CsTaWN4 [P-3m1], (0001) surface / ML-r2SCAN+rVV10 / ionization potential: 3.8 eV
(11-20)-oriented rhombohedral NaNbPbO5 surface [R3m, #160] / ML-r2SCAN / ionization potential: 6.9 eV
(101)-oriented orthorhombic CuGaSeS surface [I212121, #24] / ML-r2SCAN+rVV10 / ionization potential: 5.3 eV
Ba4ScB3O10 [P21/c], (010) surface / ML-r2SCAN / ionization potential: 3.9 eV
(111)-oriented orthorhombic K3Pa3InSiO12 surface [Pmm2, #25] / ML-r2SCAN / ionization potential: 3.6 eV
(100)-oriented monoclinic zirconium molybdate surface [C2/c, #15] / ML-r2SCAN / ionization potential: 8.7 eV
(100)-oriented tetragonal LiGaGe2P4 surface [I-4, #82] / ML-r2SCAN / ionization potential: 5.1 eV
(010)-oriented orthorhombic Na2LiRhH4 surface [Cmcm, #63] / ML-r2SCAN+rVV10 / ionization potential: 2.6 eV
(210)-oriented orthorhombic Y2TiO5 surface [Pnma, #62] / ML-r2SCAN / ionization potential: 6.4 eV
(101)-oriented orthorhombic Tb(SO3)Cl surface [Pnma, #62] / ML-r2SCAN+rVV10 (remark: 4f levels left out) / ionization potential: 7.3 eV
(10-1)-oriented monoclinic BaBrF5 surface [P21/m, #11] / ML-r2SCAN / ionization potential: 7.6 eV
(100)-oriented pyrochlore Tb2Hf2O7 surface / ML-r2SCAN (remark: 4f levels left out) / ionization potential: 5.1 eV